* C9H12N2O (P21), neutral O vacancy, O-rich: ML-r2SCAN+rVV10 formation enthalpy 3.2 eV
* Be2HgSe3 (Cc), neutral selenium-site vacancy, Se-rich conditions: ML-r2SCAN+rVV10 formation enthalpy 2.2 eV
* Na2B2Se7 (C2/c), neutral Se vacancy, Se-rich: ML-r2SCAN+rVV10 formation enthalpy 0.6 eV
* Sc3P5B2 (P4/mbm), neutral boron-site vacancy, B-rich conditions: ML-r2SCAN meta-GGA formation enthalpy 1.1 eV
* Co2MgSnSe4 (Pmn21), neutral selenium-site vacancy, Se-rich conditions: ML-r2SCAN meta-GGA formation enthalpy 2.8 eV
* HfTiInAl (P4mm), neutral indium-site vacancy, In-rich conditions: ML-r2SCAN meta-GGA formation enthalpy 2.2 eV
* Pr2RhN3 (P21), neutral nitrogen-site vacancy, N-rich conditions: ML-r2SCAN+rVV10 formation enthalpy 0.5 eV
* C-type Lu2Si2O7, neutral lutetium-site vacancy, Lu-rich conditions: ML-r2SCAN+rVV10 formation enthalpy 15.4 eV
* Zn3TaSi4 (P21/m), neutral zinc-site vacancy, Zn-rich conditions: ML-r2SCAN meta-GGA formation enthalpy 0.7 eV
* Sr2GeS4 (P21/m), neutral sulfur-site vacancy, S-rich conditions: ML-r2SCAN+rVV10 formation enthalpy 1.8 eV
* Zr3C4 (P4/mnc), neutral zirconium-site vacancy, Zr-rich conditions: ML-r2SCAN meta-GGA formation enthalpy 5.4 eV
* GaP (F-43m), neutral phosphorus-site vacancy, P-rich conditions: ML-r2SCAN meta-GGA formation enthalpy 4.2 eV
* Ba2WTeO8 (I-4), neutral oxygen-site vacancy, O-rich conditions: ML-r2SCAN meta-GGA formation enthalpy 1.9 eV
* Mn4Co4Rh4SnSb3 (Cmmm), neutral cobalt-site vacancy, Co-rich conditions: ML-r2SCAN meta-GGA formation enthalpy 0.2 eV
* BaMg3Ge4O12 (I4mm), neutral germanium-site vacancy, Ge-rich conditions: ML-r2SCAN meta-GGA formation enthalpy 9.0 eV
* KTePdS (P21/c), neutral tellurium-site vacancy, Te-rich conditions: ML-r2SCAN meta-GGA formation enthalpy 1.5 eV
* BaIr2Ni9 (P6/mmm), neutral Ir vacancy, Ir-rich: ML-r2SCAN meta-GGA formation enthalpy 1.4 eV
* Ge10Si3O26 (P42/mnm), neutral oxygen-site vacancy, O-rich conditions: ML-r2SCAN meta-GGA formation enthalpy 4.9 eV
* LiY2GaO (P4/mmm), neutral lithium-site vacancy, Li-rich conditions: ML-r2SCAN meta-GGA formation enthalpy 0.9 eV
* GeTe (R3m), neutral tellurium-site vacancy, Te-rich conditions: ML-r2SCAN+rVV10 formation enthalpy 2.2 eV
* AgGaSiSe4 (I-4), neutral selenium-site vacancy, Se-rich conditions: ML-r2SCAN meta-GGA formation enthalpy 2.4 eV
* Sc7Co12Ga5 (P-43m), neutral gallium-site vacancy, Ga-rich conditions: ML-r2SCAN meta-GGA formation enthalpy 2.8 eV
* La3Ge2Si2 (C2/m), neutral germanium-site vacancy, Ge-rich conditions: ML-r2SCAN meta-GGA formation enthalpy 1.7 eV
* VMnPd4 (Pmmm), neutral palladium-site vacancy, Pd-rich conditions: ML-r2SCAN meta-GGA formation enthalpy 1.7 eV